Hf2Mg5Si3Pd12(01-18) surface in No. 160 by ML-GGA-PBEsol → vacuum work function 4.34 eV
Ta4Nb2Mo3(0001) surface in No. 164 by ML-r²SCAN → vacuum work function 3.80 eV